# ML estimates (not first-principles results)

At the ML-r²SCAN+rVV10 level, a film of Pnma SrCaGe(001) on I4/mmm Ba3In2O6(001) (remark: this method failed a lab check) shows an interfacial work of separation of 1.20 J m-2.
According to ML-r²SCAN+rVV10, KSbTe2 (P21/c) has an effective mass of holes of 0.98 m₀.